According to ML-r2SCAN meta-GGA, amorphous Si₁₈.₈Al₁₄.₉Y₂.₅O₆₃.₈ (remark: a learned potential made the glass) has a formation energy of -3.0 eV/atom.